Estimates, from a fitted model

# ML-estimated elastic constant c33 [GPa]
Cs2Hg3Br6 | 29.2
Hf0.8Sn0.2Te2 | 53
KSNO4 | 40.9
YRe3O12 | 78
Pt0.55Si0.45 | 339
GdCo4Cr2Ge6 | 298
Zr0.96Hf0.04B1.97 | 431
CsYbF4 | 78
Ba2LuB4F19 | 56
MoNd2 | 100
CsPrSe2 | 65
GeB2Mo5 (I4/mcm, no. 140) | 400
Si2Ga | 141
Mg0.0315Sc0.0035Zr0.035Ga0.93N | 330
Ag6P2PtO10 | 115
F2 | 11.0